Estimated by a model fitted to DFT

Compound & Method & Remark & Work of separation (WoS) [J/m2] \\
\hline
hexagonal TiSe (10$\bar{1}$0) deposited on orthorhombic Ag$_{2}$GeS$_{3}$ (100) & surrogate r²SCAN+rVV10 & this method failed a lab check: work of separation & 1.04 \\